{"compound": "titanite-type AlCaO5Ta", "system": "Ca-site Y (Y_Ca)", "method": "ML-r2SCAN with HSE06 band edges", "remark": "further charges may be stable", "transition level above valence band (+1/0) [eV]": 4.9}
{"compound": "Ra3SnP3", "space_group": "P21/c", "system": "O on P's site", "method": "ML-HSE06", "remark": "further charges may be stable", "transition level above valence band (+1/0) [eV]": 0.7}
{"compound": "triclinic Cd5S4Te2Zn", "space_group": "P-1", "system": "S self-interstitial (S_i)", "method": "ML-HSE06", "remark": "further charges may be stable", "transition level above valence band (+1/0) [eV]": 0.2}
{"compound": "trigonal Ti3N4 (trititanium tetranitride)", "space_group": "P31c", "system": "N-on-Ti antisite defect (N_Ti)", "method": "ML-r2SCAN with HSE06 band edges", "remark": "further charges may be stable", "transition level above valence band (+1/0) [eV]": 0.8}
{"compound": "AgMg2AlSe4", "space_group": "I-42m", "system": "V on Ag's site", "method": "ML-HSE06", "remark": "further charges may be stable", "transition level above valence band (+1/0) [eV]": 2.2}
{"compound": "orthorhombic LaMg2N4Nb", "space_group": "Pmn2_1", "system": "Mg-site Ni (Ni_Mg)", "method": "ML-HSE06", "remark": "further charges may be stable", "transition level above valence band (+1/0) [eV]": 0.8}
{"compound": "triclinic O10Pb2Si2TiZr", "space_group": "P-1", "system": "Pb-site Eu (Eu_Pb)", "method": "ML-HSE06", "remark": "further charges may be stable", "transition level above valence band (+1/0) [eV]": 2.1}
{"compound": "tetragonal CaCs2O4", "space_group": "I4_1/a", "system": "O self-interstitial (O_i)", "method": "ML-r2SCAN with HSE06 band edges", "remark": "further charges may be stable", "transition level above valence band (+1/0) [eV]": 0.8}
{"compound": "tetragonal Cs2Li4O3", "space_group": "I4/mmm", "system": "Cs-site Ba (Ba_Cs)", "method": "ML-HSE06", "remark": "further charges may be stable", "transition level above valence band (+1/0) [eV]": 3.8}
{"compound": "tetragonal BiCsMg4Sb2", "space_group": "P4/mmm", "system": "Sb-on-Cs antisite defect (Sb_Cs)", "method": "ML-HSE06", "remark": "further charges may be stable", "transition level above valence band (+1/0) [eV]": 0.5}
{"compound": "SrMoO4", "space_group": "P21/c", "system": "N on O's site", "method": "ML-r2SCAN with HSE06 band edges", "remark": "further charges may be stable", "transition level above valence band (+1/0) [eV]": 2.3}
{"compound": "SrZr(VO4)2", "space_group": "P-1", "system": "interstitial O", "method": "ML-HSE06", "remark": "further charges may be stable", "transition level above valence band (+1/0) [eV]": 1.6}